Formula	Symmetry	Case	Method	Remark	Result
antimony(0001)–yttrium orthovanadate (100) (zircon type) interface	-	-	ML-r2SCAN+rVV10 with HSE06 band edges	-	electron barrier 0.39 eV
a-SiO₂/a-HfO₂ heterostructure with a ternary oxide interlayer of 75 cation% Tb and 25 cation% Ta	-	-	ML-DFT-r2SCAN	a learned potential made the glass; this method failed a lab check; the HfO2 is largely crystalline	threshold shift -0.288 V
amorphous SiO2/HfO2 with an oxide layer of 50% Lu and 50% Pa	-	-	ML-DFT-r2SCAN	a learned potential made the glass; this method failed a lab check; the HfO2 is largely crystalline	threshold shift -0.093 V
glassy Si₀.₅₃Hf₀.₃₇Al₀.₁O₁.₉₅	-	-	ML-DFT-r2SCAN	a learned potential made the glass	static dielectric constant 7.9
orthorhombic Mg₆GaTe	Immm, no. 71	-	ML-DFT-r2SCAN	-	formation energy -0.19 eV per atom
amorphous Ta78Mo22 oxide	-	-	ML-DFT-r2SCAN	a learned potential made the glass	static dielectric constant 18.8
monoclinic Mg₂As₂S₇	P2₁, no. 4	-	ML-DFT-r2SCAN	-	estimated band gap 2.22 eV
chiolite Na₅Al₃F₁₄	-	-	ML-HSE06, on the structure from r2SCAN	-	electronic permittivity 1.86
largely disordered Al3Lu on amorphous ZrO2 with 2 O/nm² between them	-	-	ML-DFT-r2SCAN	a learned potential made the glass	unrelaxed work of separation 3.39 J/m²
tetragonal ZnPtIrO₆	I4/mmm, no. 139	-	ML-DFT-r2SCAN	without LO-TO splitting	highest zone-center phonon frequency 725 cm⁻¹
In0.0625Ga0.9375As/GaAs0.125P0.875 on GaP(110)	-	-	ML-HSE06 + spin-orbit coupling	this method failed a lab check	hole barrier from the first layer into the second 0.72 eV
amorphous Zr33Hf31Si18Ni18 oxide	-	-	ML-r2SCAN+rVV10	a learned potential made the glass	formation energy -3.32 eV/atom
CaSc on top of a-SiO₂	-	-	ML-DFT-r2SCAN	a learned potential made the glass	unrelaxed work of separation 3.22 J/m²
cubic Li₃PO₄	P4̄3m, no. 215	-	ML-DFT-r2SCAN	-	electronic permittivity by r2SCAN 2.41
cubic Nb₃S₂	P4̄3m, no. 215	-	ML-optB86b-vdW	-	estimated band gap 0.00 eV
cubic CeCu₂In	Fm3̄m, no. 225	-	ML-DFT-r2SCAN	-	estimated band gap 0.00 eV
C12H16Ni2	P21/c	-	ML-r2SCAN+rVV10	-	hole mass 4.2 m_e
tetragonal RbNaSb₂O₈	I4̄2m, no. 121	-	ML-DFT-r2SCAN	-	hole mass 10.1 m_e
P63/mmc Zr(0001) on R-3m GaGeTe(0001)	-	-	ML-r2SCAN+rVV10 with HSE06 band edges	this method failed a lab check	electron barrier 0.60 eV
Sc3CoSn4	Immm	(010) surface	ML-DFT-r2SCAN	-	work function 4.06 eV
monoclinic NdTaO₄	P2, no. 3	missing neodymium atom	ML-r2SCAN with HSE06 band edges	further charges may be stable; 4f levels left out	transition level above valence band (+1/0) 1.14 eV
orthorhombic Mg₈CuAu₂	Immm, no. 71	-	ML-DFT-r2SCAN	-	shear modulus 29.6 GPa
orthorhombic CuZn₃(1 0 2) surface	Immm, no. 71	-	ML-DFT-r2SCAN	-	surface energy 1.04 J/m²
ScNi₂Ga/3C-SiC(100)	-	-	ML-r2SCAN with HSE06 band edges	this method failed a lab check	electron barrier 0.42 eV
orthorhombic ScPdZn	Cmcm, no. 63	(Zn_Sc + Sc_Zn) defect complex, charge: 0	ML-DFT-r2SCAN	-	energy to exchange two nearby atoms 1.50 eV
trigonal Sr₃HfGe₂O₉	P3̄m1, no. 164	-	ML-DFT-r2SCAN	-	mean electron effective mass 0.33 electron masses
tetragonal CaAg₂SnS₄	P4̄2m, no. 111	-	ML-DFT-r2SCAN	-	mean lattice thermal conductivity with one isotope of each element at 300 K by the Boltzmann equation in r2SCAN 0.68 W/(m K)
I4/mmm In(001) on P42/mnm SnO2(100), fit 3	-	-	ML-r2SCAN+rVV10 with HSE06 band edges	this method failed a lab check	electron barrier -0.50 eV
orthorhombic Ni₃Al₅B	Cmcm, no. 63	-	ML-DFT-r2SCAN	-	shear modulus 74 GPa
β-Al0.5Ga1.5O3/β-Al0.5In0.5GaO3 on β-Al1.25In0.5Ga0.25O3(−201)	-	-	an ML model of a dielectric-dependent hybrid + spin-orbit coupling	this method failed a lab check	hole barrier from the first layer into the second -0.37 eV
trigonal SrMg₂As₂(0001) covered by hexagonal scandium diboride (0001), coincidence cell 2	-	-	ML-r2SCAN+rVV10	this method failed a lab check	work of separation 1.72 J/m²
Ba4SbP	C2/c	-	ML-r2SCAN+rVV10	-	plasma frequency 1.03 eV